Values estimated by a neural network (not calculations):

glassy silicon tantalum aluminum oxynitride (Ta/(Si+Ta+Al) = 0.26, Al/(Si+Ta+Al) = 0.15, N/(N+O) = 0.17) / ML-r²SCAN (remark: a learned potential made the glass) / formation energy per atom: -2.56 eV per atom
NaTaO3/NaSbO3 heterojunction on NaNbO3(001) / an ML model of a dielectric-dependent hybrid + SOC (remark: this method failed a lab check) / conduction band discontinuity ΔE_c (positive if higher in the second layer): -1.44 eV
Si0.90625Sn0.09375/Zn0.1875Mg0.8125Se0.75Te0.25 on InP(001) / ML-HSE06 + SOC (remark: this method failed a lab check) / valence band discontinuity ΔE_v (positive if higher in the first layer): 1.20 eV
glassy silicon boron aluminum lanthanum oxynitride (B/(Si+B+Al+La) = 0.16, Al/(Si+B+Al+La) = 0.14, La/(Si+B+Al+La) = 0.11, N/(N+O) = 0.18) / ML-r2SCAN+rVV10 (remark: a learned potential made the glass) / ρ: 2.98 g/cm³